{"formula": "amorphous In82Zn14Ga4 oxide", "xc": "ML-r2SCAN+rVV10", "remark": "a learned potential made the glass", "energy of formation from the elements [eV atom⁻¹]": -1.76}
{"formula": "a-SiO2-TiO2-CaO (19 mol% TiO2 and 18 mol% CaO, balance SiO2)", "xc": "ML-r2SCAN+rVV10", "remark": "a learned potential made the glass", "energy of formation from the elements [eV atom⁻¹]": -3.11}
{"formula": "amorphous Ge46Zn29Sn25 oxide", "xc": "ML-r2SCAN+rVV10", "remark": "a learned potential made the glass", "energy of formation from the elements [eV atom⁻¹]": -1.69}
{"formula": "a-Se49Te32Ge19", "xc": "ML-r2SCAN+rVV10", "remark": "a learned potential made the glass", "energy of formation from the elements [eV atom⁻¹]": -0.06}
{"formula": "a-SiO2-La2O3-TiO2-GeO2 (21.1 mol% TiO2, 17 mol% La2O3 and 7 mol% GeO2, balance SiO2)", "xc": "ML-r2SCAN+rVV10", "remark": "a learned potential made the glass", "energy of formation from the elements [eV atom⁻¹]": -3.21}
{"formula": "a-B66C34 (1.886 g/cm3)", "xc": "ML-r2SCAN+rVV10", "remark": "a learned potential made the glass", "energy of formation from the elements [eV atom⁻¹]": 0.40}
{"formula": "amorphous Bi95Si5 oxide", "xc": "ML-r2SCAN+rVV10", "remark": "a learned potential made the glass", "energy of formation from the elements [eV atom⁻¹]": -1.39}
{"formula": "Al78C12Ta10 metallic glass (2.320 g/cm3)", "xc": "ML-r2SCAN+rVV10", "remark": "a learned potential made the glass", "energy of formation from the elements [eV atom⁻¹]": 0.18}
{"formula": "a-Ba58La21H12O9 (2.526 g/cm3)", "xc": "ML-r2SCAN+rVV10", "remark": "a learned potential made the glass", "energy of formation from the elements [eV atom⁻¹]": -0.40}
{"formula": "amorphous Al69Hf16Si15 oxide", "xc": "ML-r2SCAN+rVV10", "remark": "a learned potential made the glass", "energy of formation from the elements [eV atom⁻¹]": -3.26}
{"formula": "Co77Y17B6 metallic glass", "xc": "ML-r2SCAN", "remark": "a learned potential made the glass", "energy of formation from the elements [eV atom⁻¹]": 0.02}
{"formula": "a-Se62Co38 (2.723 g/cm3)", "xc": "ML-r2SCAN+rVV10", "remark": "a learned potential made the glass", "energy of formation from the elements [eV atom⁻¹]": -0.10}
{"formula": "a-La0.56Si0.38Al0.06O1.23N0.31", "xc": "ML-r2SCAN+rVV10", "remark": "a learned potential made the glass", "energy of formation from the elements [eV atom⁻¹]": -3.08}
{"formula": "a-Sb0.4P0.6", "xc": "ML-r2SCAN+rVV10", "remark": "a learned potential made the glass", "energy of formation from the elements [eV atom⁻¹]": 0.15}
{"formula": "a-Co49C31Si12O8 (3.483 g/cm3)", "xc": "ML-r2SCAN+rVV10", "remark": "a learned potential made the glass", "energy of formation from the elements [eV atom⁻¹]": 0.23}
{"formula": "a-Te39Sb33S15Ge13", "xc": "ML-r2SCAN+rVV10", "remark": "a learned potential made the glass", "energy of formation from the elements [eV atom⁻¹]": -0.03}
{"formula": "a-Si0.45C0.19N0.36 (3.017 g/cm3)", "xc": "ML-r2SCAN+rVV10", "remark": "a learned potential made the glass", "energy of formation from the elements [eV atom⁻¹]": -0.58}
{"formula": "amorphous Sr16Se84", "xc": "ML-r2SCAN+rVV10", "remark": "a learned potential made the glass", "energy of formation from the elements [eV atom⁻¹]": -0.33}
{"formula": "amorphous Fe77Nb7Co10Si6", "xc": "ML-r2SCAN", "remark": "a learned potential made the glass", "energy of formation from the elements [eV atom⁻¹]": 0.06}
{"formula": "a-Ti0.7Si0.3O1.77N0.15", "xc": "ML-r2SCAN+rVV10", "remark": "a learned potential made the glass", "energy of formation from the elements [eV atom⁻¹]": -3.02}
{"formula": "a-Ca35H26Al20Si19 (2.492 g/cm3)", "xc": "ML-r2SCAN+rVV10", "remark": "a learned potential made the glass", "energy of formation from the elements [eV atom⁻¹]": -0.29}
{"formula": "amorphous Si56Fe41Ge3 oxide", "xc": "ML-r2SCAN+rVV10", "remark": "a learned potential made the glass", "energy of formation from the elements [eV atom⁻¹]": -2.64}
{"formula": "a-Ta0.7Ba0.26Y0.04O1.75N0.22", "xc": "ML-r2SCAN+rVV10", "remark": "a learned potential made the glass", "energy of formation from the elements [eV atom⁻¹]": -3.01}
{"formula": "a-Zr55Se25Sb20", "xc": "ML-r2SCAN+rVV10", "remark": "a learned potential made the glass", "energy of formation from the elements [eV atom⁻¹]": -0.89}